Output of a DFT surrogate for possibly hypothetical materials (not simulated directly):

ML-r²SCAN run on ordered In0.125Al0.875N(001) surface (Cm) finished: ΔE_ads(CH3) at the r²SCAN level = 0.06 eV
ML-RPBE run on Ho5Sb4Se(001) surface (I4/m) finished: RPBE adsorption energy of OH = -0.80 eV
ML-RPBE run on BiLa6Te5(10-1) surface (C2/m) finished: Ead of H using RPBE = 0.16 eV
ML-RPBE run on Hf3WOs2N (Fd-3m), (110) surface finished: Ead of N using RPBE = -2.11 eV
ML-r²SCAN run on AgCu2Pd5(001) surface (I4/mmm) finished: meta-GGA (r2SCAN) adsorption energy for *H = -0.53 eV
ML-BEEF-vdW, on RPBE's structures run on Ba3La3Si2Sn2(105) surface (I4/mmm) finished: adsorption energy ΔE_H calculated with the BEEF-vdW functional = -0.65 eV
an ML model of the study of adsorption in HSE06+D4 (starting from r2SCAN's structures) run on BiRh(10-11) surface (P6_3/mmc) finished: HSE06+D4 adsorption energy of nitrogen = 1.48 eV
ML-RPBE run on La3Y3Sn2 (P4332), (110) surface finished: Ead of H using RPBE = -0.90 eV
ML-RPBE run on AgBaGa2(10-11) surface (R-3m) finished: Ead of H using RPBE = -0.09 eV
an ML model of the study of adsorption in HSE06+D4 (starting from r2SCAN's structures) run on Ba3La6Mo8N9(1-10) surface (P-1) finished: HSE06+D4 adsorption energy of hydrogen = -1.04 eV
ML-r²SCAN run on BaNi2P4 (Cccm), (131) surface finished: meta-GGA (r2SCAN) adsorption energy for *H = -0.22 eV
ML-RPBE run on Pt3Te2 (Cmcm), (110) surface finished: Ead of H using RPBE = -0.18 eV
ML-RPBE run on AlIr3Pr2(01-12) surface (R-3m) finished: RPBE adsorption energy of CO = -2.46 eV
ML-RPBE run on CNb3Si3W2(10-10) surface (P6_3/mcm) finished: RPBE adsorption energy of CH3 = 0.30 eV
ML-RPBE run on Ag2Sr(10-12) surface (P6_3/mmc) finished: Ead of N using RPBE = 0.88 eV
ML-RPBE run on Bi2O9Pb5Ru(01-18) surface (R-3m) finished: Ead of N using RPBE = 1.04 eV